Surrogate-model predictions

Crystal & Method & Remark & Work of separation [J/m^2] \\
\hline
Ni2Si (100)/FeSe2 (010) interface & surrogate r2SCAN+rVV10 & this method failed a lab check: work of separation & 1.96 \\
ZrRu (100)/BaNiF6 (10-10) interface & surrogate r2SCAN+rVV10 & this method failed a lab check: work of separation & 5.78 \\
RuO2 (110)/CoSn (0001) interface & surrogate r2SCAN+rVV10 & - & 2.4 \\
Pt (111)/BaAg5 (11-21) interface & surrogate r2SCAN+rVV10 & - & 2.89 \\